Formula & Symmetry & Method & Intrinsic resistivity at 300 K [μΩ-cm] \\
\hline
La4ZnS3 & Pm-3m & ML-PBEsol & 40 \\
In8Pb2Sn & P4mm & ML-r²SCAN & 28 \\
AgZrRh4Al2 & P4/mmm & ML-r²SCAN & 11 \\
intermetallic TlIn$_{7}$CuPd$_{7}$ & P1, No. 1 & ML-r²SCAN & 15 \\
intermetallic SrGa$_{2}$ & Cmc2$_{1}$, No. 36 & ML-r²SCAN & 43 \\
CrAs & P63/mmc & ML-PBEsol & 46 \\
nickel platinum silicide (NiPtSi$_{2}$) & P2$_{1}$/m, No. 11 & ML-PBEsol + spin-orbit coupling & 22 \\
Al3Cu9RhW7S28 & P21/c & ML-r²SCAN & 128 \\
intermetallic RbPt$_{3}$Au$_{2}$ & P6/mmm, No. 191 & ML-r²SCAN & 17 \\
LaIr3Co2 & P6/mmm & ML-r²SCAN & 55 \\
Zr2TiCu4Rh4 & I4/mmm & ML-PBEsol + spin-orbit coupling & 18 \\
Nd2Y7Nb7B33 & R-3m & ML-r²SCAN & 16 \\
intermetallic Ce$_{2}$Pt$_{2}$In & P4/mbm, No. 127 & ML-PBEsol & 69 \\
cadmium thorium telluride (CdTh$_{4}$Te$_{3}$) & Im$\bar{3}$m, No. 229 & ML-r²SCAN & 36 \\
iridium osmium platinum oxide (IrOsPtO$_{6}$) & R3m, No. 160 & ML-r²SCAN & 27 \\
cobalt silicide (Co$_{4}$Si$_{7}$) & Cm, No. 8 & ML-r²SCAN & 22 \\
zirconium aluminum carbide (Zr$_{4}$Al$_{7}$C$_{5}$) & P4bm, No. 100 & ML-r²SCAN & 26 \\
ZrNiAl-type HfRuP & - & ML-r²SCAN & 149 \\
Ge3Pd2Pt2 & Fm-3m & ML-PBEsol & 24 \\
intermetallic Ba$_{12}$Al$_{6}$Zn$_{14}$In & P4/mbm, No. 127 & ML-r²SCAN & 138 \\
intermetallic ZrPtAu & Ima2, No. 46 & ML-r²SCAN & 22 \\
gallium germanide (Ga$_{2}$Ge$_{7}$) & Pmna, No. 53 & ML-r²SCAN & 40 \\
zirconium silver boride (Zr$_{3}$Ag$_{2}$B$_{4}$) & C2, No. 5 & ML-r²SCAN & 32 \\
intermetallic Sr$_{6}$PdZn$_{5}$ & Cmmm, No. 65 & ML-PBEsol & 32 \\
intermetallic Fe$_{3}$Co & Pm$\bar{3}$n, No. 223 & ML-r²SCAN & 6 \\
intermetallic Ti$_{5}$Os$_{2}$Ru$_{3}$ & Pnnm, No. 58 & ML-r²SCAN & 8 \\
intermetallic Cu$_{8}$Ga$_{3}$ & C2/m, No. 12 & ML-r²SCAN & 6 \\
intermetallic YHf$_{2}$Re$_{6}$ & P6$_{3}$/mmc, No. 194 & ML-r²SCAN & 69 \\
Mg$_{6}$Cr$_{2}$In$_{2}$PN$_{2}$ & F$\bar{4}$3m, No. 216 & ML-r²SCAN & 57 \\
Hf3Be6Al2V6AuC3 & P4mm & ML-r²SCAN & 46 \\
scandium tantalum nitride (Sc$_{7}$TaN$_{8}$) & Fm$\bar{3}$m, No. 225 & ML-PBEsol + spin-orbit coupling & 15 \\
GaCuAl3 & I4mm & ML-r²SCAN & 7 \\